# Approximate values from a learned model for materials that may not exist (not calculations)

With an ML model of a dielectric-dependent hybrid with spin–orbit coupling, we obtain for a PbSnO₃/KTaO₃ heterostructure on SrHf₀.₅Ti₀.₅O₃(001) (remark: this method failed a lab check) a band offset CBM(second layer) − CBM(first layer) of 0.07 eV. Calculations on a Pb₀.₅Ba₀.₅ZrO₃/PbTiO₃ heterostructure on SrSnO₃(001) with an ML model of a dielectric-dependent hybrid with spin–orbit coupling (remark: this method failed a lab check) yield a band offset CBM(second layer) − CBM(first layer) of -1.35 eV. Calculations on a NaSbO₃/BaTi₀.₅Zr₀.₅O₃ heterostructure on LaGaO₃(001) with an ML model of a dielectric-dependent hybrid with spin–orbit coupling (remark: this method failed a lab check) yield a band offset CBM(second layer) − CBM(first layer) of 1.65 eV. With an ML model of a dielectric-dependent hybrid with spin–orbit coupling, we obtain for a β-AlGa₀.₇₅In₀.₂₅O₃/β-In₀.₅Al₀.₅GaO₃ heterostructure on β-Ga₂O₃(001) (remark: this method failed a lab check) a band offset CBM(second layer) − CBM(first layer) of -0.57 eV. With an ML model of a dielectric-dependent hybrid with spin–orbit coupling, we obtain for a KSb₀.₅Ta₀.₅O₃/CaSnO₃ heterostructure on BiSc₀.₂₅In₀.₇₅O₃(001) (remark: this method failed a lab check) a band offset CBM(second layer) − CBM(first layer) of -0.54 eV. With an ML model of a dielectric-dependent hybrid with spin–orbit coupling, we obtain for a β-Al₁.₂₅In₀.₂₅Ga₀.₅O₃/β-In₀.₅Al₁.₅O₃ heterostructure on β-Al₀.₅In₀.₅GaO₃(010) (remark: this method failed a lab check) a band offset CBM(second layer) − CBM(first layer) of 0.11 eV. With an ML model of a dielectric-dependent hybrid with spin–orbit coupling, we obtain for a β-AlGa₀.₇₅In₀.₂₅O₃/β-Al₀.₅In₀.₂₅Ga₁.₂₅O₃ heterostructure on β-Ga₂O₃(010) (remark: this method failed a lab check) a band offset CBM(second layer) − CBM(first layer) of -0.40 eV. Calculations on a La₀.₅Bi₀.₅Lu₀.₅Y₀.₅O₃/Pb₀.₅Sr₀.₅ZrO₃ heterostructure on LaInO₃(001) with an ML model of a dielectric-dependent hybrid with spin–orbit coupling (remark: this method failed a lab check) yield a band offset CBM(second layer) − CBM(first layer) of 0.32 eV.